Surrogate-model predictions

Within surrogate r2SCAN+rVV10, the Mo(110)/Tm(0001) interface is found to have an interfacial work of separation of 3.63 J m-2. I4/m Ti5Te4(110) on R-3c IrF3(10-14) was studied in surrogate r2SCAN+rVV10 (remark: this method failed a lab check: work of separation), where its interfacial work of separation equals 2.24 J m-2. the Cu(100)/SiO$_2$(001) (I$\bar{4}$2d) interface was studied in surrogate r2SCAN+rVV10 (remark: this method failed a lab check: work of separation), where its interfacial work of separation equals 1.62 J m-2. the BaI$_2$(100)/Cu$_2$WS$_4$(001) interface was studied in surrogate r2SCAN+rVV10, where its interfacial work of separation equals 0.19 J m-2. Pm-3m VRh3(100) on Fd-3m LaNi2(111) was studied in surrogate r2SCAN+rVV10, where its interfacial work of separation equals 3.31 J m-2. Within surrogate r2SCAN+rVV10, Pm-3m FeNi3(110) on I-42d AgGaTe2(110) (remark: this method failed a lab check: work of separation) is found to have an interfacial work of separation of 2.25 J m-2. Fd-3m HfMo2(100) on P63/mmc NiSb(10-10) was studied in surrogate r2SCAN+rVV10, where its interfacial work of separation equals 3.78 J m-2. the cubic GaN(111)A/RbSmO$_2$(0001) interface was studied in surrogate r2SCAN+rVV10, where its interfacial work of separation equals 0.61 J m-2. Within surrogate r2SCAN+rVV10, P63/mmc V2AlC(0001) on Fd-3m LuRh2(110) is found to have an interfacial work of separation of 4.78 J m-2. Within surrogate r2SCAN+rVV10, P63/mmc MnAs(10-10) on P42/nmc ZrO2(001) (remark: this method failed a lab check: work of separation) is found to have an interfacial work of separation of 0.67 J m-2. Within surrogate r2SCAN+rVV10, HfGeO$_4$(112) with an Ir(001) overlayer (remark: this method failed a lab check: a work of adhesion's change between two substrates) is found to have an interfacial work of separation of 2.13 J m-2. Within surrogate r2SCAN+rVV10, the Zn$_2$SnO$_4$(001) [spinel (100)]/MgH$_2$(110) interface is found to have an interfacial work of separation of 1.51 J m-2. Within surrogate r2SCAN+rVV10, the Cu$_3$Au(100)/rhombohedral GeTe(11$\bar{2}$0) interface (remark: this method failed a lab check: work of separation) is found to have an interfacial work of separation of 1.71 J m-2. Within surrogate r2SCAN+rVV10, the FePt(101)/BaTiF$_6$(11$\bar{2}$0) interface (remark: this method failed a lab check: work of separation) is found to have an interfacial work of separation of 0.47 J m-2. Pbcn MgNb2O6(110) on Fm-3m BaTe(100) was studied in surrogate r2SCAN+rVV10, where its interfacial work of separation equals 0.77 J m-2. Within surrogate r2SCAN+rVV10, the PdSi(101)/Hf$_2$Si(211) interface is found to have an interfacial work of separation of 3.23 J m-2.